compound & symmetry & case & theory & remark & result \\
\hline
Ga(HF2)F2 & #14 & - & ML-r²SCAN+rVV10 & - & shear modulus 37.0 GPa \\
Cu2InBi3 & Imm2 & (130) surface & ML-r²SCAN & - & work function 4.19 eV \\
crystalline Hf3Mo gate on a-Al2O3, interfacial oxygen 4.5 nm⁻² & - & - & ML-r²SCAN & a learned potential made the glass; this method failed a lab check & effective work function 3.57 eV \\
ZrSe3 (001) on top of AlN (11-20) & - & - & ML-r²SCAN+rVV10 with HSE06 band edges & - & valence offset (film less substrate) 0.62 eV \\
SrCd2Se3 & #194 & - & ML-G0W0 with spin-orbit coupling & - & estimated band gap 2.12 eV \\
La2Bi4O9 & #14 & - & ML-r²SCAN & - & electronic permittivity 5.24 \\
Ca3Pt2In3 & P-62m & Ca and Pt on each other's sites, charge: 0 & ML-r²SCAN & - & energy to exchange two nearby atoms 2.43 eV \\
Li3ZrSc10Se18 & #115 & - & ML-r²SCAN & - & phonon-limited resistivity at 300 K 59 μΩ cm \\
Ba6IrSi & #148 & - & ML-r²SCAN & - & bulk modulus 13.2 GPa \\
LiCu2As2(103) surface & #139 & - & ML-r²SCAN & - & work function 4.53 eV \\
BaSrScLuO6 & #157 & - & ML-r²SCAN & - & electron effective mass 1.32 electron masses \\
Ba2CuMo2F14 & C2/c & - & ML-r²SCAN+U+rVV10 & - & formation energy -3.12 eV per atom \\